crystal	space group	system	theory	result
tetragonal CaY<sub>2</sub>AlZn<sub>3</sub>Cu<sub>3</sub>	P-4	-	ML-DFT-r2SCAN	modulus of rigidity 24.3 GPa
MgCdS2	Pna21	-	ML-r2SCANh	static ε<sub>r</sub> 7.2
tetragonal Ni<sub>9</sub>ZnGa<sub>2</sub> (1 1 3)	P4/mmm	-	an ML model of the study of adsorption in HSE06+D4 (starting from r2SCAN's structures)	adsorption energy of carbon from HSE06 with the D4 dispersion correction 2.02 eV
monoclinic Mg<sub>2</sub>CaV<sub>2</sub>O<sub>8</sub>	C2/c	at 300 K	ML-r2SCAN+U	κ<sub>L</sub> (isotopically pure) 2.41 W m-1 K-1